Task: estimate the ML-HSE06 with spin-orbit coupling where it matters, averaged at 300 K, over all directions result for Ga₂SeS in Pm-3n.
Answer: mean hole mass in HSE06 0.51 mₑ

Task: estimate the ML-r2SCAN result for AcPdCl₇ in P2₁.
Answer: hole mass 4.9 m_e

Task: estimate the ML-r²SCAN+U result for Mn₃HgF₁₃ in R-3.
Answer: hole mass 7.3 m_e

Task: estimate the ML-r²SCAN+U result for copper(II) hexafluorosilicate (CuSiF₆) in P-1.
Answer: hole mass 18.4 m_e